Learned estimates of DFT results (not calculations)

Crystal	Space group	System	Method	Heat of solution from its element [eV]
Ti	P63/mmc	dilute Ru solute	ML-r²SCAN	-0.23